Q: What does ML-r2SCAN+rVV10 give for CuAu(101) on Ti5Si3(10−10) (Mn5Si3 structure) (remark: this method failed a lab check)?
A: The interfacial work of adhesion (bounded above by 2γ of the metal) is 2.85 J/m^2.

Task: estimate the ML-r2SCAN+rVV10 result for a La (111)/LaGaO<sub>3</sub> (100) stack (remark: this method failed a lab check).
Answer: interfacial work of adhesion (bounded above by 2γ of the metal) 1.83 J/m^2

Task: estimate the ML-r2SCAN+rVV10 result for CuAu(101) on ThO2(111) (fluorite structure) (remark: this method failed a lab check).
Answer: interfacial work of adhesion (bounded above by 2γ of the metal) 0.87 J/m^2

Q: What does ML-r2SCAN+rVV10 give for a Ce (111)/Pd<sub>2</sub>Si (10−11) stack (remark: this method failed a lab check)?
A: The interfacial work of adhesion (bounded above by 2γ of the metal) is 2.81 J/m^2.

Task: estimate the ML-r2SCAN+rVV10 result for a Co (0001)/ZnF<sub>2</sub> (110) stack (remark: this method failed a lab check).
Answer: interfacial work of adhesion (bounded above by 2γ of the metal) 0.80 J/m^2

Q: What does ML-r2SCAN+rVV10 give for a Pb (111)/Li<sub>2</sub>SiO<sub>3</sub> (100) stack (remark: this method failed a lab check)?
A: The interfacial work of adhesion (bounded above by 2γ of the metal) is 0.304 J/m^2.

Task: estimate the ML-r2SCAN+rVV10 result for a Bi (0001)/N-terminated Ta<sub>2</sub>N (−12−11) stack (remark: this method failed a lab check).
Answer: interfacial work of adhesion (bounded above by 2γ of the metal) 0.62 J/m^2

Q: What does ML-r2SCAN+rVV10 give for a TiN (001)/LiGaO<sub>2</sub> (010) stack (remark: this method failed a lab check)?
A: The interfacial work of adhesion (bounded above by 2γ of the metal) is 1.48 J/m^2.

Q: What does ML-r2SCAN+rVV10 give for a NiAl (110)/Y-terminated YB<sub>2</sub> (11−21) stack (remark: this method failed a lab check)?
A: The interfacial work of adhesion (bounded above by 2γ of the metal) is 2.13 J/m^2.

Q: What does ML-r2SCAN+rVV10 give for a Co (0001)/ZrSi (210) stack (remark: this method failed a lab check)?
A: The interfacial work of adhesion (bounded above by 2γ of the metal) is 3.48 J/m^2.

Task: estimate the ML-r2SCAN+rVV10 result for Pd(111) on ZnO(10−10) (wurtzite structure) (remark: this method failed a lab check).
Answer: interfacial work of adhesion (bounded above by 2γ of the metal) 1.75 J/m^2

Task: estimate the ML-r2SCAN+rVV10 result for a Cu (111)/YVO<sub>4</sub> (100) stack (remark: this method failed a lab check).
Answer: interfacial work of adhesion (bounded above by 2γ of the metal) 0.73 J/m^2